| Compound | Method | Remark | Threshold shift [V] |
|---|---|---|---|
| a-SiO2/a-HfO2 (Pa oxide layer, 3.6×10¹⁴ cations cm⁻²) | ML-DFT-r2SCAN | a learned potential made the glass; this method failed a lab check; the HfO2 is largely crystalline | -0.213 |
| a-SiO2/a-HfO2 (oxide layer: 50% Be + 50% Ho) | ML-DFT-r2SCAN | a learned potential made the glass; this method failed a lab check; the HfO2 is largely crystalline | -0.183 |
| a-SiO2/a-HfO2 (oxide layer: 75% Ca + 25% Ta) | ML-DFT-r2SCAN | a learned potential made the glass; this method failed a lab check; the HfO2 is largely crystalline | -0.703 |
| amorphous SiO2/HfO2 with an oxide layer of 75% Cs and 25% Sr | ML-DFT-r2SCAN | a learned potential made the glass; this method failed a lab check; the HfO2 is largely crystalline | -2.056 |
| a-SiO2/a-HfO2 (oxide layer: 75% Pm + 25% B) | ML-DFT-r2SCAN | a learned potential made the glass; this method failed a lab check; the HfO2 is largely crystalline | -0.450 |
| amorphous SiO2/HfO2 with an oxide layer of 75% Na and 25% Nd | ML-DFT-r2SCAN | a learned potential made the glass; this method failed a lab check; the HfO2 is largely crystalline | -1.378 |
| a-SiO2/a-HfO2 (oxide layer: 75% Cs + 25% Zr) | ML-DFT-r2SCAN | a learned potential made the glass; this method failed a lab check; the HfO2 is largely crystalline | -1.700 |
| a-SiO2/a-HfO2 (oxide layer: 75% Tc + 25% Tb) | ML-DFT-r2SCAN | a learned potential made the glass; this method failed a lab check; the HfO2 is largely crystalline | -0.248 |
| amorphous SiO2/HfO2 with an oxide layer of 50% Ag and 50% Na | ML-DFT-r2SCAN | a learned potential made the glass; this method failed a lab check; the HfO2 is largely crystalline | -1.297 |
| amorphous SiO2/HfO2 with an oxide layer of 75% Lu and 25% Sr | ML-DFT-r2SCAN | a learned potential made the glass; this method failed a lab check; the HfO2 is largely crystalline | -0.497 |
| amorphous SiO2/HfO2 with an oxide layer of 50% Be and 50% Lu, at 3.6×10¹⁴ cations/cm² | ML-DFT-r2SCAN | a learned potential made the glass; this method failed a lab check; the HfO2 is largely crystalline | -0.130 |
| a-SiO2/a-HfO2 (oxide layer: 50% Sm + 50% Ta) | ML-DFT-r2SCAN | a learned potential made the glass; this method failed a lab check; the HfO2 is largely crystalline | -0.246 |
| a-SiO2/a-HfO2 (oxide layer: 50% La + 50% Tc) | ML-DFT-r2SCAN | a learned potential made the glass; this method failed a lab check; the HfO2 is largely crystalline | -0.470 |
| a-SiO2/a-HfO2 (oxide layer: 75% In + 25% Dy) | ML-DFT-r2SCAN | a learned potential made the glass; this method failed a lab check; the HfO2 is largely crystalline | -0.197 |
| a-SiO2/a-HfO2 (Ta oxide layer, 3.6×10¹⁴ cations cm⁻²) | ML-DFT-r2SCAN | a learned potential made the glass; this method failed a lab check; the HfO2 is largely crystalline | -0.220 |
| amorphous SiO2/HfO2 with an oxide layer of 75% B and 25% Y | ML-DFT-r2SCAN | a learned potential made the glass; this method failed a lab check; the HfO2 is largely crystalline | -0.229 |